| crystal | method | interface energy E_int [J m⁻²] |
|---|---|---|
| ScB12 contact on Si(110) | ML-r²SCAN | 1.29 |
| CuSe2 on AlGaAs2(001) | ML-r²SCAN | 0.04 |
| CaAu5 on SiGe(001) | ML-r²SCAN | 0.23 |
| RhO2 contact on AlGaN2(0001) | ML-r²SCAN | -3.46 |
| Zr3Ir contact on β-Ga2O3(100) | ML-r²SCAN | -3.93 |
| CoAl on AlSb(001) | ML-r²SCAN | 1.23 |
| VNi2 on Ge(110) | ML-r²SCAN | 0.65 |
| Sn on BeTe(110) | ML-r²SCAN | 0.49 |
| PdGa5 contact on InP(100) | ML-r²SCAN | 0.39 |
| Ta2Se on GaAs(110) | ML-r²SCAN | 0.36 |
| ZrOs2 contact on Ge(100) | ML-r²SCAN | 0.59 |
| Ga contact on 3C-SiC(100) | ML-r²SCAN | 1.59 |
| RuB2 contact on ZnO(0001) | ML-r²SCAN | 0.57 |
| AuAl2 contact on Ga2AsSb(001) | ML-r²SCAN | 0.77 |
| La3Se4 on CdSe(10-10) | ML-r²SCAN | -0.05 |
| CoZn13 contact on AlSb(001) | ML-r²SCAN | 0.72 |
| NiSi2 contact on SiGe(110) | ML-r²SCAN | 0.92 |
| IrSi contact on InAlAs2(110) | ML-r²SCAN | 1.24 |
| TiIr on BP(110) | ML-r²SCAN | 1.14 |
| Ti3SiC2 on β-Ga2O3(-201) | ML-r²SCAN | -3.55 |
| Mg on AlN(10-10) | ML-r²SCAN | 1.50 |
| PtGe contact on InGaAs2(110) | ML-r²SCAN | 0.62 |
| Ir2Si contact on SiGe(110) | ML-r²SCAN | 0.08 |
| Hf2Si contact on InAs(110) | ML-r²SCAN | 0.62 |